Machine-learning estimates, not calculations

MgBr2(0001) [P-3m1] deposited on Bi2O2Se(101) [I4/mmm] was studied in ML-r2SCAN+rVV10, where its work of separation equals 0.25 J m⁻². Within ML-r2SCAN+rVV10, Nb2C(100) [Pnma] deposited on Pr2O2S(0001) [P-3m1] (remark: this method failed a lab check: work of separation) is found to have a work of separation of 1.72 J m⁻². Ta2N(0001) [P-31m] deposited on ZrO2(100) [P4_2/nmc] was studied in ML-r2SCAN+rVV10 (remark: this method failed a lab check: work of separation), where its work of separation equals 2.65 J m⁻². Within ML-r2SCAN+rVV10, Ca(110) [Fm-3m] deposited on SiC(110) [F-43m] (remark: this method failed a lab check: work of separation) is found to have a work of separation of 2.09 J m⁻².